Al23Ni6Yb4 [#12] was studied in ML-r²SCAN, where its mean interband ε″ (800–2500 nm) equals 44.
Within ML-r²SCAN+rVV10 with HSE06 band edges, the LaGa2(10-11)/hexagonal MoTe2(0001) contact (remark: this method failed a lab check) is found to have a p-type SBH of 0.9 eV.
Within ML-r²SCAN+rVV10, C5H6Cl2HgS2N2 [#2] is found to have an estimated spin-orbit-corrected direct band-gap energy of 3.4 eV.
Within ML-r²SCAN+rVV10, ZnBa2SbP [#36] is found to have a F_vib including zero-point energy at 1000 K of -491 meV atom⁻¹.
Within ML-r²SCAN, Al2Ag2TeSe3 [#5] (at a temperature of 300 K) is found to have a median phonon MFP for thermal transport of 7 nm.
Within ML-r²SCAN, Sr2Ni2Si3 [C2/m] is found to have an interband contribution to ε2 at 0.75 eV of 24.
Within ML-r²SCAN, MgCa2K12O3 [#35] is found to have a DOS at EF of 0.43 per eV per atom.
Within ML-r²SCAN with spin–orbit coupling, BaPo(BO3)2 [R-3] is found to have a SOC-induced valence-band spin splitting of 0.0 meV.
Sr2Pd4Rh3Al [P-4m2] was studied in ML-r²SCAN, where its B/G ratio equals 3.1.
Within ML-r²SCAN, Ag7GaLa2 [#99] is found to have an interband contribution to ε2 at 1.5 eV of 18.
SnHfSr2O6 [#225] (at a temperature of 300 K) was studied in ML-r²SCAN, where its phonon frequency below which 90% of the heat is carried equals 322 cm^-1.
Within ML-r²SCAN, In2Ni2Gd [#139] is found to have an E(lowest non-FM order) − E(FM) of -3 meV per magnetic atom.
Within ML-r²SCAN+rVV10, PdFBr3 [Cc] is found to have a cohesive energy Ec including the spin-orbit interaction of 2.5 eV atom⁻¹.
Ga2Ag6In3 [#12] was studied in ML-r²SCAN, where its density equals 8.6 g/cm3.
Within ML-r²SCAN, Rh4LaY3 [#123] is found to have a reflectivity for light of wavelength 450 nm of 37 %.
the (102) Bi2YO4Cl surface [#123] was studied in ML-r²SCAN, where its estimated forbidden gap width at the crystal surface equals 1.8 eV.
Cu2Sr2P2Te2O13 [#15] was studied in ML-r²SCAN, where its longitudinal sound velocity equals 4.7 km/s.
Within ML-r²SCAN, FePdNi3 [#2] is found to have a resistivity–mean free path product (ρλ) of 10 ×10⁻¹⁶ Ω m².
UMgCa2O6 [#14] was studied in ML-r²SCAN, where its ε_ionic equals 11.
ZrAc2N3H [#189] was studied in ML-r²SCAN, where its gap to the next-higher conduction band equals 0.7 eV.
Ga4RhFeZr2 [#38] was studied in ML-r²SCAN, where its resistivity–mean free path product (ρλ) equals 25 ×10⁻¹⁶ Ω m².
Within ML-r²SCAN+rVV10, the Al-terminated aluminium diboride-structured AlB2(10−14)/Pb(001) interface (remark: this method failed a lab check) is found to have a work of adhesion Wad (at most 2γ_metal) of 0.9 J m⁻².
PdZr2HfC [#123] was studied in ML-r²SCAN, where its interband contribution to ε2 at 5 eV equals 9.
Within ML-r²SCAN, IrBeSr3O6 [#15] is found to have an estimated dE_g^dir/d ln V of 0.8 eV.
Within ML-r²SCAN+rVV10 shifted to the HSE06 gap, GaOBr [#29] is found to have an ideal solar cell efficiency for a 0.5 μm thick absorber with direct absorption only of 0 %.
Within ML-r²SCAN, AlMg3Ba2 [#166] is found to have a density of 3.3 g/cm3.
Within ML-r²SCAN, Ga2MgSc5 [#140] is found to have a root-mean-square Fermi velocity of 1.9 ×10⁵ m/s.
Ba6TeS5 [#12] was studied in ML-r²SCAN+rVV10, where its cV(298 K) equals 0.26 J/(g K).
Zn4PdBa8 [#8] was studied in ML-r²SCAN, where its density of states at the Fermi level equals 0.8 per eV per atom.
NiScPo2O [#123] was studied in ML-r²SCAN, where its elastic modulus equals 60 GPa.
Within ML-r²SCAN, La4Te2SOF4 [P1] (at 300 K) is found to have a lattice part of the thermal conductivity along c of 2.0 W m⁻¹ K⁻¹.
Al4PtRh2Ir [#166] was studied in ML-r²SCAN, where its cohesive energy Ec including the spin-orbit interaction equals 5.6 eV atom⁻¹.